Surrogate-model predictions

estimated r²SCAN+rVV10 predicts that F-43m BeTe(110) on P21/c La2Si2O7(011) has a work of interfacial separation of 0.7 J/m^2.
estimated r²SCAN+rVV10 predicts that the ZnAl₂Te₄ (100)/InGaO₃ (112̄0) interface has a work of interfacial separation of 0.6 J/m^2.
estimated r²SCAN+rVV10 gives the RbN₃ (112)/CuAlTe₂ (110) interface a work of interfacial separation of 0.4 J/m^2.
estimated r²SCAN+rVV10 gives the Hf₂S (101̄0)/Lu (0001) interface a work of interfacial separation of 2.9 J/m^2.
estimated r²SCAN+rVV10 predicts that CuAu (101) bonded to B-terminated aluminium diboride-type YB₂ (0001) (remark: this method has passed no lab check, and failed one on pairs that react) has a work of separation (WoS) of 3.7 J/m^2.
estimated r²SCAN+rVV10 predicts that the monoclinic MoTe₂ (001)/Al (111) interface has a work of interfacial separation of 0.5 J/m^2.
estimated r²SCAN+rVV10 predicts that the La₂BiO₂ (103)/TiGe₂ (111) interface has a work of interfacial separation of 1 J/m^2.
estimated r²SCAN+rVV10 gives the NdHg (100)/TiN (100) interface a work of interfacial separation of 1.6 J/m^2.
estimated r²SCAN+rVV10 predicts that the NbRu (101)/Sr₃As₄ (010) interface (remark: this method failed a lab check: work of separation) has a work of interfacial separation of 2.2 J/m^2.
estimated r²SCAN+rVV10 gives the MoSe₂ (0001)/SrY₂O₄ (100) interface a work of interfacial separation of 0.4 J/m^2.
estimated r²SCAN+rVV10 gives RuAl (110) bonded to zircon-type YVO₄ (100) (remark: this method failed a lab check: a work of adhesion's change between two substrates) a work of separation (WoS) of 1 J/m^2.
estimated r²SCAN+rVV10 predicts that the CuS₂ (100)/Sr₂Nb₂O₇ (010) interface (remark: this method failed a lab check: work of separation) has a work of interfacial separation of 0.4 J/m^2.